| Formula | Method | Work of adhesion W<sub>adh</sub> for rigid separation [J/m²] |
|---|---|---|
| monolayer MoS<sub>2</sub>/Ru(10-10) interface | ML-r2SCAN+rVV10 | 1.84 |
| monolayer WSSe (S side down)/Zn(0001) interface | ML-r2SCAN+rVV10 | 0.45 |
| monolayer HfSe<sub>2</sub>/Y(0001) interface | ML-r2SCAN+rVV10 | 2.13 |
| monolayer PtS<sub>2</sub>/Au(110) interface | ML-r2SCAN+rVV10 | 0.92 |
| monolayer Sb<sub>2</sub>Te<sub>3</sub>/NiAl(110) interface | ML-r2SCAN+rVV10 | 1.02 |
| monolayer SnSe2 on Tl(10-10) | ML-r2SCAN+rVV10 | 0.69 |
| monolayer WS<sub>2</sub>/ZrTe<sub>2</sub> interface | ML-r2SCAN+rVV10 | 0.27 |
| monolayer BiOBr/AuIn<sub>2</sub>(111) interface | ML-r2SCAN+rVV10 | 0.28 |
| monolayer HfS<sub>2</sub>/Ta(110) interface | ML-r2SCAN+rVV10 | 2.54 |
| monolayer PtS<sub>2</sub>/HfTe<sub>2</sub> interface | ML-r2SCAN+rVV10 | 0.24 |
| monolayer PdS<sub>2</sub>/RhTe<sub>2</sub> interface | ML-r2SCAN+rVV10 | 0.32 |
| monolayer HfSe<sub>2</sub>/In(001) interface | ML-r2SCAN+rVV10 | 0.43 |